Surrogate-model predictions

ML-predicted HSE06 predicts that a Mg_Hf substitution next to rhenium on the hafnium site in monoclinic HfO2 [P21/c] has a binding energy of the complex formed via Mg_Hf(-2) + Re_Hf(-1) → Mg_Hf–Re_Hf(-3) of -0.27 eV. ML-HSE06 gives a nearest-neighbor pair of a nickel interstitial and scandium on the gallium site in wurtzite GaN a complex binding energy with E_F at the conduction band's bottom of 0.27 eV. ML-estimated HSE06 predicts that a nearest-neighbor pair of a N_O substitution and Ga at an Al site in theta-Al2O3 [C2/m] has a binding energy of the complex formed via Ga_Al(0) + N_O(-1) → Ga_Al–N_O(-1) of 0.17 eV. ML-HSE06 gives the first-neighbour pair formed by a single La atom replacing Y and Ca occupying one Y site in cubic Y2O3 an energy lowering upon pairing, Ca_Y(-1) + La_Y(0) → Ca_Y–La_Y(-1) of 0.07 eV. ML-HSE06 gives a nearest-neighbor pair of La on the Zr site and substitutional As on the O sublattice in monoclinic ZrO2 a defect-pair binding energy for As_O(-1) + La_Zr(-1) → As_O–La_Zr(-2) of -0.03 eV. ML-estimated HSE06 predicts that a nearest-neighbor pair of interstitial gallium and potassium at a gallium site in β-Ga2O3 has an association energy for K_Ga(0) + Ga_i(+3) → K_Ga–Ga_i(+3) of 1.26 eV. ML-HSE06 gives a complex of Sb at a Si site and a Li_i interstitial in silicon a defect-pair binding energy for Sb_Si(+1) + Li_i(+1) + 2 e⁻ → Sb_Si–Li_i(0) of -0.1 eV. ML-estimated HSE06 predicts that Mg on Si's site next to Te on C's site in 4H-SiC has a neutral-state association energy of 5.59 eV. estimated HSE06 gives substitutional lutetium on the hafnium sublattice paired with a zirconium atom occupying a hafnium site in HfZrO4 [Pc] (an ordered alloy) a fixed-charge binding energy for Lu_Hf(+1) + Zr_Hf(0) → Lu_Hf–Zr_Hf(+1) of 0.08 eV. surrogate HSE06 predicts that an interstitial Mn atom paired with Nb at a site normally held by La at nearest-neighbour distance in hexagonal La2O3 has an energy lowering upon pairing, Nb_La(+2) + Mn_i(0) → Nb_La–Mn_i(+2) of 0.89 eV. ML-predicted HSE06 predicts that the C_N-N_i complex in wurtzite AlN has a binding energy of the neutral pair of 2.75 eV. ML-predicted HSE06 gives a nearest-neighbor pair of Hf replacing a Zn atom and Hf replacing a Ga atom in InGaZnO4 [P2/m] (an ordered alloy) a complex binding energy for total charge +3 of -0.36 eV. ML-estimated HSE06 gives the B_Al-Si_Al pair in rhombohedral LaAlO3 [R-3c] a fixed-charge binding energy (q = +1) of 0.18 eV. ML-HSE06 predicts that Mg on Mo's site next to N on S's site in bulk 2H-MoS2 has a binding energy, neutral complex from neutral partners of 0.7 eV.